Machine-learning estimates, not calculations

{"compound": "Fm-3m ThN(111) on I41/amd Sn(110)", "method": "surrogate r2SCAN+rVV10", "W_sep [J m-2]": 2.5}
{"compound": "Ir(001)–Mo₂C(110) (ζ-Fe2N type) interface", "method": "surrogate r2SCAN+rVV10", "remark": "this method has passed no lab check, and failed one on pairs that react", "W_sep [J m-2]": 5.4}
{"compound": "Pm-3m YPt3(100) on I4mm Pb2ZrTiO6(110) [perovskite (100)]", "method": "surrogate r2SCAN+rVV10", "remark": "this method failed a lab check: work of separation", "W_sep [J m-2]": 2.64}
{"compound": "P63/mmc Ta2AlC(0001) on Cmcm BaPd(010)", "method": "surrogate r2SCAN+rVV10", "W_sep [J m-2]": 1.63}